{"compound": "Y2IrNiC", "space_group": "P4/mmm", "method": "ML-r2SCAN meta-GGA", "unscreened intraband plasma energy [eV]": 4.4}